Calculated results with some random noise added

Crystal	Space group	Case	Method	Result
β-Ga2O3	C2/m	Ca on Ga's site next to Cl on O's site	approximate HSE06	transition level above valence band (+1/0) 0.33 eV
ferroelectric orthorhombic HfO2	-	carbon–strontium defect pair (C_O–Sr_Hf)	approximate HSE06	transition level above valence band (0/-1) 3.36 eV
monoclinic ZrO2	P2_1/c	yttrium–yttrium defect pair (Y_Zr–Y_Zr)	approximate HSE06	transition level above valence band (0/-2) 0.75 eV
4H-SiC	P63mc	Cl on C's site next to P on C's site	approximate HSE06	transition level above valence band (+2/+1) 2.78 eV